Estimates from a network trained on simulations for known or invented materials

* Cs3Sc3SnSe8 [R-3m]: ML-r2SCAN+rVV10 hole eff. mass (ab plane) 0.52 m₀